Estimates from a network trained on simulations for possibly hypothetical materials

We ran ML-r²SCANh on ZnCN₂ (C2/m, #12) and found that its static dielectric constant is 11.

We ran ML-hybrid DFT (HSE06) on CaGeB₂O₆ (R3̄, #148) and found that its static dielectric constant is 9.